crystal & symmetry & functional & mean sound speed [km/s] \\
\hline
TiVSn3 & Cmcm & ML-r²SCAN & 3.0 \\
Au$_{4}$Ba$_{3}$P$_{2}$ & C2/m & ML-r²SCAN & 2.1 \\